- Sr21YMg2Pd12Pt2 in I4/mmm: ML-r²SCAN solar-weighted absorptance of an optically thick sample 43.3 %
- In0.25Al0.5625Ga0.1875As/GaAs1−xSbx (x = 0.6875) heterojunction on GaAs(001): ML-HSE06+SOC estimated Eg(GaAs0.3125Sb0.6875) 0.65 eV
- Ac4C3S4 in C2/m: ML-r²SCAN+rVV10 12 component of the elastic stiffness tensor in Voigt notation 44 GPa
- Ba2ScCuWAu in Pmm2: ML-r²SCAN modulus of hydrostatic compression 37 GPa
- gold tin arsenide AuSn5As4 in I4/mmm: ML-r²SCAN ε2^inter(5 eV) 3.24
- Ti7Al2Sb11Ir10Pd9 in I4/mmm: ML-r²SCAN plasmonic FOM (−Re ε/Im ε) at 633 nm 0.01
- titanium indium bromide Ti6InBr in Cm: ML-r²SCAN Drude plasma energy (maximum over directions) 1.56 eV
- BaFe2Ga5 in Immm: ML-r²SCAN 550 nm reflectance 54.2 %